Formula	Space group	System	Functional	Remark	Result
amorphous Fe57La25B9Si9	-	-	ML-r2SCAN	a learned potential made the glass; the modulus is about 15% above a fully relaxed glass's	tensile modulus 66 GPa
Fe2Ni4TlO9	#42	-	ML-r²SCAN+U	-	Drude plasma frequency 1.38 eV
amorphous SiO2–HfO2 dielectric stack incorporating a layer of Ag–V–O with cation fractions of 75% Ag and 25% V	-	-	ML-r2SCAN	a learned potential made the glass; this method failed a lab check; the HfO2 is largely crystalline	gate threshold voltage shift -0.843 V
Ni3Nb2Ta(11-20) surface	#164	-	ML-r2SCAN	-	work function 4.46 eV
WNa3N3	#63	-	ML-SCAN	-	ΔE_f -0.54 eV/atom
AlCd gate on zirconia	-	-	ML-r2SCAN	a learned potential made the glass	unrelaxed work of adhesion 1.57 J m⁻²
glassy Al26.5La7Hf5.4O61.1	-	-	ML-r²SCAN+rVV10	a learned potential made the glass	tensile modulus 126 GPa
glassy aluminum-niobium-nitrogen-hydrogen (32 at.% Al, 31 at.% Nb, 9 at.% N and 28 at.% H, 1.733 g/cc)	-	-	ML-r2SCAN	a learned potential made the glass	static relative permittivity 13.8
beta-calcium tetraborate	-	substitutional fluorine impurity at the oxygen site	ML-HSE06	further charges may be stable	(-1/0) thermodynamic transition level above the valence band edge 6.27 eV
Ir4Ba3O12	#229	neutral oxygen monovacancy, at the O-rich extreme	ML-r2SCAN	-	ΔE_f 2.53 eV
Si1−xSnx (x = 0.3125)/germanium interface, pseudomorphic on Si0.75Ge0.25(110)	-	-	ML-HSE06+SOC	this method failed a lab check	conduction-band edge of the second layer above that of the first layer 0.43 eV
V(110) on SiO2(111) (α-cristobalite structure)	-	-	ML-r²SCAN+rVV10 with HSE06 band edges	-	n-SBH 3.70 eV
magnesium molybdate (MgMoO4)	#15	-	ML-HSE06 with spin-orbit coupling where it matters, over all directions	-	CBM effective mass 2.69 m0
Zr2MgN3	#62	-	ML-r2SCAN	-	bulk modulus B 230 GPa
tetraberyllium boride contact on cadmium telluride (001)	-	-	ML-r2SCAN	-	interfacial energy per unit area (γ_int) 1.26 J m⁻²
glassy indium-selenium-sulfur (9 at.% In, 58 at.% Se and 33 at.% S)	-	-	ML-r²SCAN+rVV10	a learned potential made the glass	per-atom formation energy -0.02 eV/atom
trisodium hexafluoroaluminate (Na3AlF6)	#26	-	ML-r2SCAN	-	effective mass (holes) 21.9 m0
P-3m1 SrMg2As2(0001)/I4/mcm barium ditelluride (100)	-	-	ML-r²SCAN+rVV10 with HSE06 band edges	-	valence-band edge of the film above that of the substrate -0.34 eV
chromium monocarbide (CrC)	#187	-	ML-r2SCAN	without LO-TO splitting	highest phonon wavenumber at q = 0 (without LO–TO splitting) 677 cm⁻¹
InLaS3	#62	-	ML-r2SCAN	without LO-TO splitting	highest phonon wavenumber at q = 0 (without LO–TO splitting) 327 cm⁻¹
Hf24SnGe7O64	P-42m	O vacancy	ML-r²SCAN with HSE06 band edges	further charges may be stable	(0/+1) thermodynamic transition level above the valence band edge 2.96 eV
ScH5	#11	-	ML-r2SCAN	-	CBM effective mass 0.67 m0
CdCs3Fr3O4(100) surface	#36	from the bulk band edges	ML-r2SCAN	-	IP 1.92 eV
Co3Ta2Ge2(11-23) surface	#160	-	ML-r2SCAN	-	work function 4.38 eV
Sc5MgSe6	#12	-	ML-LDA	-	bulk modulus B 92 GPa
MoY2SiO8	#82	T/K = 300	ML-r2SCAN	-	k_L (no isotope scattering) 4.1 W/(m K)
Mn2Ti4S3	#12	-	ML-r2SCAN	-	bulk modulus B 96 GPa
Nb14Li9S28	#2	-	ML-r2SCAN	without LO-TO splitting	highest phonon wavenumber at q = 0 (without LO–TO splitting) 424 cm⁻¹
glassy tin-germanium-tellurium (36 at.% Sn, 49 at.% Ge and 15 at.% Te)	-	-	ML-r²SCAN+rVV10	a learned potential made the glass	density ρ 5.77 g/cc
P4/nmm AcOBr(001) on Fm-3m RbH(100)	-	-	ML-r²SCAN+rVV10	this method failed a lab check	work of separation W_sep 0.17 J m⁻²
Ga4Ti2Ca	#139	-	ML-r2SCAN	-	bulk modulus B 88 GPa
AlFeTlF6	#127	-	ML-HSE06	-	high-frequency dielectric constant 2.48